Estimates from a network trained on simulations for known or invented materials

Task: estimate the ML-r2SCAN+rVV10 with HSE06 band edges result for Fm-3m Li2Te(111) on P-421m BaS3(101).
Answer: valence offset (film less substrate) 0.48 eV

Q: What does ML-r2SCAN+rVV10 give for C13H14Cl2GeN2 (Imm2)?
A: The hole mass is 4.7 m_e.